Machine-learned estimates follow: all values approximate what the named method would give, and none is a calculation or measurement. Some random noise has been added.

Evaluating the interface segregation energy (lowest-energy interface site minus semiconductor bulk site) for a single P atom replacing Si at the junction of Sc and SiGe(110) (remark: an idealized interface) with estimated r2SCAN gives -1.6 eV.
Our estimated r2SCAN estimate of the dopant segregation energy (best interface site relative to the semiconductor interior, negative if the interface is preferred) for the Sc2Pt (relaxed from COD 2106085)/Si(111) interface with an extra Zr atom between lattice sites (remark: an idealized interface) is -0.7 eV.
System: CaPb3 on Si(001) with the Zn-on-Si substitution at the interface (remark: an idealized interface); functional: estimated r2SCAN; segregation energy (negative when the best interface site is more stable than a site inside the semiconductor): -1.50 eV.
The estimated r2SCAN data give the interface segregation energy (lowest-energy interface site minus semiconductor bulk site) for the Bi_Si substitutional defect at the interface of NiGa on SiGe(001) (remark: an idealized interface) as about -1.0 eV.
Within the estimated r2SCAN approximation, the segregation energy (dopant energy at the best interface site minus that inside the semiconductor) for Pd at an interstitial site at the interface between Au and Si(111) (remark: an idealized interface) takes the value about -1.6 eV.
At the estimated r2SCAN level, the minimum segregation energy (interface minus semiconductor interior, at the most favourable site) for As on the Si sublattice at the junction of EuSi2 and Si(110) (remark: an idealized interface) is -1.78 eV.
Our estimated r2SCAN estimate of the interfacial segregation energy for an interface between amorphous Tb2O3 and Si(001) containing a single Sn atom replacing Si (remark: an idealized interface; a learned potential made the glass) is 0.40 eV.
The estimated r2SCAN result for the interfacial segregation energy (energy at the preferred interface site, taking the semiconductor interior as zero) of an interface between Cu and Si(111) containing an extra Ni atom between lattice sites (remark: an idealized interface) is about -1.0 eV.
For reference, the estimated r2SCAN interface segregation energy for substitutional Se on the Si site at the interface of Si(111) with an overlayer of YGe (remark: an idealized interface) is about -2.2 eV.
Estimated r2SCAN puts the segregation energy (final minus initial energy as the dopant leaves the semiconductor interior for the best interface site) for Er3Si5 on Si(110) with substitutional B on the Si site at the interface (remark: an idealized interface) at -0.31 eV.
The predicted interfacial segregation energy (energy at the preferred interface site, taking the semiconductor interior as zero) for B occupying one Si site in the interfacial region of PtGe/Si(001) (remark: an idealized interface), using estimated r2SCAN, is -0.4 eV.
For one Zn atom in place of a host Si atom in the interfacial region of PdGa5/Si(110) (remark: an idealized interface), the estimated r2SCAN segregation energy (dopant energy at the best interface site minus that inside the semiconductor) is -1.7 eV.
[estimated r2SCAN] The best-site segregation energy (interface minus semiconductor interior) for the WSi2 (MoSi2 type)/SiGe(110) interface with the Al interstitial (remark: an idealized interface) is -2.3 eV.
The bulk-to-interface segregation energy for the alpha-FeSi2/Ge(001) interface with the Bi_Ge substitutional defect (remark: an idealized interface), according to estimated r2SCAN, is -2.1 eV.
Question: For Er5Si3 (Mn5Si3 type) on Si(001) with the Al_i defect at the interface (remark: an idealized interface), what is the segregation energy (minimum dopant energy over interface sites minus its energy within the semiconductor) in estimated r2SCAN? Answer: about -2.8 eV.
For the segregation energy (final minus initial energy as the dopant leaves the semiconductor interior for the best interface site) for Se at a site normally held by Si sitting between the BeAu film and the Si(111) surface (remark: an idealized interface), the estimated r2SCAN value is -1.44 eV.
What does estimated r2SCAN give for the segregation energy per dopant atom of Zn on the Ge sublattice in the interfacial region of VNi2/Ge(001) (remark: an idealized interface)? -1.3 eV.
The best-site segregation energy for the V/SiGe(110) heterointerface hosting substitutional Se on the Si site (remark: an idealized interface), according to estimated r2SCAN, is about -2.50 eV.
